Machine-learning estimates, not calculations

According to estimated r2SCAN+rVV10, BaSb$_{2}$O$_{6}$(11$\bar{2}$0) with a CrO$_{2}$(100) overlayer (remark: this method failed a lab check: work of separation) has an ideal work of separation of 1.26 J/m^2.
According to estimated r2SCAN+rVV10, Pm-3m TbMg(100) on Fd-3m MgIn2S4(100) (remark: this method failed a lab check: work of separation) has an ideal work of separation of 3.53 J/m^2.
At the estimated r2SCAN+rVV10 level, PtSn$_{2}$(111) with a CoSi(111) overlayer shows an ideal work of separation of 2.15 J/m^2.
At the estimated r2SCAN+rVV10 level, BaCu$_{2}$S$_{2}$(001) with a WSi$_{2}$(001) overlayer (remark: this method failed a lab check: work of separation) shows an ideal work of separation of 2.3 J/m^2.
According to estimated r2SCAN+rVV10, PdSi(101) with an In(001) overlayer has an ideal work of separation of 1.83 J/m^2.
At the estimated r2SCAN+rVV10 level, ThTe(110) with a TbMg(111) overlayer shows an ideal work of separation of 1.64 J/m^2.
According to estimated r2SCAN+rVV10, LiZnN(110) with a Ca$_{3}$AsN(100) overlayer has an ideal work of separation of 1.4 J/m^2.
At the estimated r2SCAN+rVV10 level, NaRhO$_{2}$(10$\bar{1}$4) with a Ni$_{3}$P(100) overlayer (remark: this method failed a lab check: work of separation) shows an ideal work of separation of 2.02 J/m^2.
According to estimated r2SCAN+rVV10, Fm-3m Pd(100) on Fm-3m Pt(111) has an ideal work of separation of 3.7 J/m^2.
At the estimated r2SCAN+rVV10 level, Sr(111) in contact with LaGaO$_{3}$(100) (remark: this method failed a lab check: a work of adhesion's change between two substrates) shows an ideal work of separation of 1.87 J/m^2.
According to estimated r2SCAN+rVV10, KI(100) with a cubic La(100) overlayer (remark: this method failed a lab check: work of separation) has an ideal work of separation of 0.36 J/m^2.
According to estimated r2SCAN+rVV10, monoclinic HfZrO$_{4}$(001) [ferroelectric hafnia (100)] with a Nb$_{3}$Au(110) overlayer (remark: this method failed a lab check: work of separation) has an ideal work of separation of 2.75 J/m^2.
According to estimated r2SCAN+rVV10, BaZrO$_{3}$(110) with a tetragonal GeO$_{2}$(100) overlayer has an ideal work of separation of 1.68 J/m^2.
According to estimated r2SCAN+rVV10, I4/m Ti5Se4(110) on Cmcm VB(111) has an ideal work of separation of 2.14 J/m^2.
According to estimated r2SCAN+rVV10, P4/mbm V3B2(201) on Im-3m Li(110) has an ideal work of separation of 2.14 J/m^2.
According to estimated r2SCAN+rVV10, TmOI(001) with a bixbyite-type Pr$_{2}$O$_{3}$(100) overlayer has an ideal work of separation of 0.87 J/m^2.
At the estimated r2SCAN+rVV10 level, P63/mmc Ru(0001) on I-42m V3S(101) shows an ideal work of separation of 4.43 J/m^2.
According to estimated r2SCAN+rVV10, monoclinic MoO$_{2}$(10$\bar{1}$) with an As(0001) overlayer has an ideal work of separation of 0.48 J/m^2.
At the estimated r2SCAN+rVV10 level, YbHg(110) with an In(001) overlayer shows an ideal work of separation of 1.64 J/m^2.
According to estimated r2SCAN+rVV10, Zn(0001) on K-ended KMgF3(001) (cubic perovskite structure) (remark: this method failed a lab check: a work of adhesion's change between two substrates) has an ideal work of separation of 0.24 J/m^2.
At the estimated r2SCAN+rVV10 level, SrSn(010) with a Pt(111) overlayer shows an ideal work of separation of 2.43 J/m^2.
At the estimated r2SCAN+rVV10 level, K$_{2}$Te(111) with a HfSe$_{2}$(0001) overlayer shows an ideal work of separation of 0.24 J/m^2.
At the estimated r2SCAN+rVV10 level, HfSiS(001) with a PdGa(100) overlayer shows an ideal work of separation of 0.96 J/m^2.
According to estimated r2SCAN+rVV10, ZrNi$_{3}$(10$\bar{1}$0) with an YGe$_{3}$(010) overlayer has an ideal work of separation of 3.38 J/m^2.